Throughout this document, values are a machine-learned model's estimates of what the named functional would produce, not calculations or measurements. Some random noise has been added.

For an O substitutional next to Fe at an interstitial site in diamond cubic Si (Fd-3m), the binding energy (positive if they attract) (between neutral defects) at the ML-hybrid DFT (HSE06) level of theory is about 1.8 eV.
At the ML-DFT (r2SCAN) level, the segregation energy per dopant atom for Ga at a site normally held by Ge at the Pt/Ge(110) interface (remark: an idealized interface) is -1.03 eV.
Checked the ML-hybrid DFT (HSE06) E_bind for neutral pair from neutral constituents (energy cost of separating the pair) for a Bi substitutional neighboring a W interstitial in Si and got 0.2 eV.
In this work, the binding energy (positive if they attract) (between neutral defects) for a Ru–As defect pair (Ru_In–As_O) in bixbyite In₂O₃ at the ML-hybrid DFT (HSE06) level is 0.82 eV.
The work of separation (relaxed separated slabs minus the joined interface, per unit area, with the impurity on its preferred side) that ML-DFT (r2SCAN) assigns to a film of Sn(100) on ZrN(001) (rock salt structure) with H at a coverage of 1.25 ML at the interface (remark: not checked against measurements) is 0.6 J m-2.
If you need the pair binding energy (neutral pair from neutral constituents, energy cost of separating the pair) for the As–H complex (As_Ga–H_P) in GaP, ML-hybrid DFT (HSE06) gives 3.1 eV.
For the pair binding strength (energy by which the neutral pair lies below its separate neutral constituents) for Cu at a site normally held by Te and Fe at a site normally held by Te side by side in single-layer MoTe2, the ML-hybrid DFT (HSE06) value is 0.7 eV.
